Neural-network predictions for real and hypothetical materials:

We ran ML-r²SCAN+rVV10 on CsNa2YCl2F4 (space group C2/m) and found that its estimated bandgap energy is 6.17 eV.

When the ε-Ni3N(11-21)/tetragonal CaMoO4(001) interface is calculated with ML-r²SCAN+rVV10 with HSE06 band edges (remark: this method failed a lab check), the n-type SBH is 0.70 eV.

When Ga5Si (space group P2/m) is calculated with ML-r²SCAN, the plasma energy is 9.26 eV.

When the (113) surface of MgGeN2 (space group P-4m2) is calculated with ML-r²SCAN+rVV10, the surface energy is 2.38 J/m^2.